# Estimates from a network trained on simulations for known or invented materials

We ran ML-DFT (r2SCAN) on Ga4 Sc1 Zr1 (space group C2/m) and found that its elastic modulus (E) is 146 GPa.